According to ML-DFT-r2SCAN, Pu<sub>3</sub>CrO<sub>6</sub> (0 1 -1) (P-1, No. 2) (from the bulk band edges) has an ionization energy of 3.04 eV.

At the ML-r²SCAN with HSE06 band edges level, a Ni dopant on a Ge site (Ni<sub>Ge</sub>) in Ga<sub>2</sub>GeO<sub>5</sub> (Cmcm, No. 63) (remark: further charges may be stable) shows a transition level above valence band (0/-1) of 2.17 eV.